Surrogate-model predictions

ML-predicted r²SCAN+rVV10 predicts that hexagonal Ni<sub>3</sub>N(10-11)/hexagonal WSe<sub>2</sub>(0001) (remark: this method failed a lab check: work of separation) has a work of separation per unit area of 1.4 J/m².
ML-predicted r²SCAN+rVV10 predicts that Cmcm Zr3AlN(010) on R-3m SrCN2(01-12) (remark: this method failed a lab check: work of separation) has a work of separation per unit area of 1.19 J/m².
ML-predicted r²SCAN+rVV10 gives barium nickelate (11$\bar{2}$0) on silica(001) (I$\bar{4}$2d) a work of separation per unit area of 2.52 J/m².
ML-predicted r²SCAN+rVV10 gives RuAl(110) in contact with K2NiF4-structured Sr<sub>2</sub>TiO<sub>4</sub>(001) (remark: this method failed a lab check: a work of adhesion's change between two substrates) an interface separation energy of 0.98 J/m².
ML-predicted r²SCAN+rVV10 predicts that NiAl(110) in contact with anti-anatase-structured Mo<sub>2</sub>N(101) (remark: this method has passed no lab check, and failed one on pairs that react) has an interface separation energy of 2.99 J/m².
ML-predicted r²SCAN+rVV10 gives β-YSF(0001)/cubic AlAs(111)A a work of separation per unit area of 1.21 J/m².
ML-predicted r²SCAN+rVV10 gives cubic Ca(111)/hcp Tl(10-11) a work of separation per unit area of 1.39 J/m².
ML-predicted r²SCAN+rVV10 gives tetragonal Cu<sub>2</sub>CdSiTe<sub>4</sub>(103)/rhombohedral GeTe(11-20) a work of separation per unit area of 0.42 J/m².
ML-predicted r²SCAN+rVV10 gives tetragonal TiH<sub>2</sub>(101)/cubic LaSb(100) a work of separation per unit area of 1.17 J/m².
ML-predicted r²SCAN+rVV10 gives monoclinic Ir<sub>4</sub>Si<sub>5</sub>(10-1)/cubic ZrRu(100) a work of separation per unit area of 4.05 J/m².
ML-predicted r²SCAN+rVV10 predicts that rhombohedral LaCuO<sub>3</sub>(01-12)/hexagonal Cd(10-10) has a work of separation per unit area of 2.59 J/m².
ML-predicted r²SCAN+rVV10 gives hexagonal CuS(0001)/hexagonal LaZn<sub>5</sub>(0001) a work of separation per unit area of 2.28 J/m².
ML-predicted r²SCAN+rVV10 predicts that Pd(001) in contact with O-terminated delafossite-structured PdCoO<sub>2</sub>(0001) (remark: this method has passed no lab check, and failed one on pairs that react) has an interface separation energy of 2.54 J/m².
ML-predicted r²SCAN+rVV10 predicts that Tl(0001) on MoB(110) (α-MoB structure) (remark: this method has passed no lab check, and failed one on pairs that react) has an interface separation energy of 1.58 J/m².
ML-predicted r²SCAN+rVV10 predicts that cubic HfW<sub>2</sub>(100)/fcc Ni(111) has a work of separation per unit area of 4.63 J/m².
ML-predicted r²SCAN+rVV10 predicts that tetragonal Ta<sub>2</sub>B(211)/orthorhombic FeAl<sub>6</sub>(001) has a work of separation per unit area of 3.95 J/m².